Estimated by a model fitted to DFT

{"compound": "P2/c GdTaO4(010) on C2/c SrAl4O7(110)", "method": "ML-predicted r2SCAN+rVV10", "ideal work of separation [J m-2]": 1.64}
{"compound": "Pm-3m NdZn(111) on Fm-3m BaF2(111)", "method": "ML-predicted r2SCAN+rVV10", "remark": "this method failed a lab check: work of separation", "ideal work of separation [J m-2]": 0.74}
{"compound": "film of Ba (110) on LaAlO3 (11−20)", "method": "ML-predicted r2SCAN+rVV10", "remark": "this method failed a lab check: a work of adhesion's change between two substrates", "ideal work of separation [J m-2]": 0.93}
{"compound": "BaMoO3 (100) [Pm-3m] deposited on Ga (111) [Cmce]", "method": "ML-predicted r2SCAN+rVV10", "ideal work of separation [J m-2]": 1.45}
{"compound": "PrCd (110) [Pm-3m] deposited on LaAlO3 (10-14) [R-3c]", "method": "ML-predicted r2SCAN+rVV10", "remark": "this method failed a lab check: work of separation", "ideal work of separation [J m-2]": 1.74}
{"compound": "MoN (11-20) [P63mc] deposited on TiS2 (0001) [P-3m1]", "method": "ML-predicted r2SCAN+rVV10", "remark": "this method failed a lab check: work of separation", "ideal work of separation [J m-2]": 1.56}
{"compound": "CoB (001) [Pnma] deposited on Pt2Si (101) [I4/mmm]", "method": "ML-predicted r2SCAN+rVV10", "ideal work of separation [J m-2]": 3.28}
{"compound": "LaSn3 (111) [Pm-3m] deposited on B6P (01-12) [R-3m]", "method": "ML-predicted r2SCAN+rVV10", "remark": "this method failed a lab check: work of separation", "ideal work of separation [J m-2]": 2.01}